These calculated values have been blurred a little, so none is exact

[approximate HSE06] wurtzite ZnO, first-neighbour pair formed by N at a site normally held by O and substitutional N on the O site (remark: the host may rearrange around N_O–N_O(+3); the host may rearrange around N_O(+3)): energy released by the reaction N_O(0) + N_O(+3) → N_O–N_O(+3) = 3.94 eV
[approximate r2SCAN] fcc Ni, In substituting Ni and migrating via a Ni vacancy: rate-limiting migration barrier (in all three dimensions) = 1.9 eV
[approximate HSE06] HfZrO4 (space group Pc), substitutional Sc on the Hf sublattice next to Ta replacing a Hf atom, an ordered alloy (remark: some electrons of Sc_Hf–Ta_Hf(-5) may be the host's own; some electrons of Ta_Hf(-4) may be the host's own): energy gain upon Sc_Hf(-1) + Ta_Hf(-4) → Sc_Hf–Ta_Hf(-5) = -0.39 eV
[approximate HSE06] monoclinic HfO2 (space group P21/c), nearest-neighbor pair of In replacing a Hf atom and C in place of one O atom: pair binding energy at total charge -3 = -0.04 eV
[approximate HSE06] c-BAs, nearest-neighbour configuration of a single B vacancy and an extra H atom between lattice sites: distance of the -1/-2 level below the conduction band = -0.15 eV
[approximate HSE06] cubic Y2O3 (space group Ia-3), N at an O site paired with a missing O atom: fixed-charge binding energy (q = -2) = -0.1 eV
[approximate HSE06] InGaZnO4 (space group P2/m), O interstitial with Sn occupying one Ga site as its nearest neighbour, an ordered alloy (remark: Sn_Ga–O_i(+1) is lower with its parts further apart): transition level for +1/-1 relative to the VBM = 1.95 eV
[approximate HSE06] monoclinic ZrO2, single Ge atom replacing Zr and an extra F atom between lattice sites side by side (remark: Ge_Zr–F_i can rearrange into a lower defect; the host may rearrange around F_i(0); F_i can rearrange into a lower defect): binding energy for all-neutral constituents = 0.15 eV
[approximate HSE06] In0.5Ga0.5As, with In and Ga in alternate (001) planes (the real alloy is mostly random), Ga monovacancy directly beside the Si-on-Ga substitution (remark: Si_Ga–v_Ga(-2) can rearrange into a lower defect; Si_Ga–v_Ga can rearrange into a lower defect): -1/-2 level, VBM-referenced = -0.1 eV
[approximate HSE06] wurtzite GaN (space group P63mc), nearest-neighbor pair of a Mn_Ga substitution and arsenic at a nitrogen site: +2/+1 level relative to the VBM = 0.6 eV
[approximate HSE06] HfSiO4 (space group I41/amd), nearest-neighbour configuration of P substituting for Si and an empty Si lattice site (remark: P_Si–v_Si(-3) may not be converged; P_Si–v_Si can rearrange into a lower defect): 0/-3 ionization level above the VBM = 2.8 eV
[approximate r2SCAN] diamond, interstitial Ge atom in the 0 charge state, unpaired electrons: 2 (remark: If the spin changes on the way, to 0 unpaired electrons, the barrier in r2SCAN could be as low as 7.22 eV, or lower if opposite spins part; If the spin changes on the way, to 0 unpaired electrons, the barrier in HSE06 could be as low as 7.20 eV, or lower if opposite spins part): migration barrier (in all three dimensions) = 7.88 eV